Read every value below as a machine-learned estimate of what the stated method would give, not as a calculation or measurement. Some random noise has been added.

According to ML-HSE06, the E_bind for neutral pair from neutral constituents (positive = bound) for S_Si-Y_Si in zinc-blende Si0.5Ge0.5 (an ordered alloy) equals 1.44 eV.
ML-HSE06 puts the binding energy (> 0 is attractive) for neutral pair from neutral constituents for the Zn_Si-Nb_Si complex in Si at 1.4 eV.
In the ML-HSE06 description of the B-on-W substitution immediately neighbouring an added vanadium atom on top of the layer in ML WSe2, the defect-pair binding energy (all species neutral, positive for attraction) is 4.6 eV.
For Sc at an interstitial site at an interface site in the CoSi2/SiGe(110) stack (remark: an idealized interface), ML-r2SCAN gives the minimum segregation energy (interface minus semiconductor interior, at the most favourable site) as -2.6 eV.
Based on ML-HSE06, the binding energy (positive if they attract) (between neutral defects) for Ag on Si's site next to N on Si's site in diamond cubic Si (Fd-3m) is estimated at 2.57 eV.
Applied to an interface between C49-TiSi2 and Ge(100) containing P at a site normally held by Ge (remark: an idealized interface), ML-r2SCAN gives the interface segregation energy (referenced to the dopant inside the semiconductor, negative if the best interface site attracts it) as -1.97 eV.
The Eb for neutral defects (> 0 is attractive) that ML-HSE06 assigns to a complex of niobium at an interstitial site and tungsten at an interstitial site in germanium is about 2.4 eV.
The predicted interface segregation energy (lowest-energy interface site minus semiconductor bulk site) for the Cl interstitial at the buried interface of FeB4 (relaxed from COD 1512396)-covered SiGe(100) (remark: an idealized interface), using ML-r2SCAN, is -2.4 eV.
This section concerns the complex formed by a Mn atom occupying an Y lattice site and a Bi atom occupying an O lattice site in cubic Y2O3 (Ia-3, no. 206), whose binding energy (positive if they attract) (between neutral defects) in ML-HSE06 is 2.6 eV.
For the binding energy (positive if they attract) (between neutral defects) for the Ag<sub>i</sub>–Ni<sub>i</sub> pair in Ge, the ML-HSE06 value is 0.9 eV.
Property: segregation energy (minimum dopant energy over interface sites minus its energy within the semiconductor); system: the vanadium interstitial placed at the Tl (hcp)-on-Si(100) interface (remark: an idealized interface); ML-r2SCAN value: -0.77 eV.
The ML-r²SCAN+rVV10 prediction for the relaxed work of separation (cost per unit area of detaching the film, with the impurity on the more favourable face) of tetragonal zirconia-structured HfO2(101) covered first with 0.86 ML of O and then with Al(111) (remark: this method failed a lab check: a work of adhesion's change between two substrates) is about 1.6 J m-2.
The separation energy per unit area (after relaxation, impurity kept on the side that minimizes the energy) that ML-r2SCAN assigns to the Rh(111)/MoN(10-11) junction incorporating 10.1 Mg atoms per square nanometre (remark: not checked against measurements) is 2.2 J m-2.
For the minimum segregation energy (interface minus semiconductor interior, at the most favourable site) for a substitutional As atom in the interfacial region of Pd/Si(100) (remark: an idealized interface), the ML-r2SCAN value is -0.6 eV.
For substitutional Te on the Si site at the interface of SiGe(110) with an overlayer of VNi2Ga (remark: an idealized interface), we find the ML-r2SCAN interface segregation energy (lowest-energy interface site minus semiconductor bulk site) to be about -1.7 eV.
In the case of the In(101)/baddeleyite-structured ZrO2(111) boundary decorated with O at an areal density of 5.4 nm^-2 (remark: this method failed a lab check: a work of adhesion's change between two substrates), the interfacial work of separation from ML-r²SCAN+rVV10 is 1.5 J m-2.
With exchange and correlation described by ML-r2SCAN, the interfacial work of separation for Au(111) bonded to Sr-terminated SrHfO3(101) with 13.6 Cl atoms per square nanometre in between (remark: not checked against measurements) is 0.94 J m-2.
